As₂O₈RbTa (space group #12)
functional: ML-r2SCAN
hole effective mass mh*: 5.1 m₀

ZrCo3P2 (space group P6/mmm)
functional: ML-r2SCAN
predicted VBM–CBM gap: 0.00 eV

Tc3Ni on amorphous SiO2
functional: ML-r2SCAN
remark: a learned potential made the glass; this method failed a lab check
WF_eff: 4.28 eV

Cd(0001) coating on rutile-type GeO₂(100)
functional: ML-r2SCAN+rVV10 with HSE06 band edges
n-type Schottky barrier: -0.32 eV